Estimates, from a fitted model

# ML-estimated compression modulus [GPa]; ML-estimated Young's modulus [GPa]
YMnO4 (P2_1/c) 138 152
NdCrAs3 100 116
RbAg2Bi2 (I4/mmm) 34.1 30.3
BeP2 85 163
Al0.03Si0.97H0.016O1.972 60 104
CoBr3 14.9 23.3
Ba3HoFeO6 104 126
Ba0.42Ca4Sb7.13Sn4.87 44.4 60
Yb2Al4O9 186 269
PbC 92 124
H2CO3 11.3 21.2
Rb2Ag6As5 37.7 39.9
PrAg3Pd9 144 129
Hf0.95Zr0.05C0.82 221 377
Yb2S2Se 73 77
GdTiClO3 99 114